Crystal  Symmetry  System  Method  Ionization potential (IP) [eV]
BeZnGa2As2Se2  P222_1  (110) face  ML-DFT-r2SCAN  5.50
LiGa2AsTe2  I-4m2  (001) face  ML-r2SCAN+rVV10  3.66
ThW6Se8  R-3  (11-20) surface  ML-DFT-r2SCAN  5.04
Zn3V2O8  Cmce  (150) surface  ML-r2SCAN+rVV10  7.69
Bi3IrO6  R-3  (11-20) face  ML-DFT-r2SCAN  3.61
Cs3InSb2  Ibam  (110) face  ML-r2SCAN+rVV10  2.11
stannite Cu2MgSnS4  -  (310) face  ML-DFT-r2SCAN  5.32
Li2MoSe2S2  I2_12_12_1  (011) face  ML-r2SCAN+rVV10  5.80